Surrogate-model predictions

[surrogate HSE06] wurtzite GaN (P63mc), C on Ga's site next to interstitial F (remark: shallow levels aren't counted): charge-state transition level (+2/+1) under the CBM = 2.74 eV